# Properties predicted by machine learning for known or invented materials (not first-principles results)

Calculations on the 1T-TaSe2/single-layer BiOBr junction with ML-r2SCAN+rVV10 yield a rigid work of separation of 0.23 J/m2.
With ML-r2SCAN+rVV10, we obtain for the Tl(10-10)/single-layer SnS junction a rigid work of separation of 0.45 J/m2.
With ML-r2SCAN+rVV10, we obtain for monolayer Bi2Se3 on Rh(111) a rigid work of separation of 1.67 J/m2.
Calculations on the PdTe2/single-layer MoSSe (S side down) junction with ML-r2SCAN+rVV10 yield a rigid work of separation of 0.29 J/m2.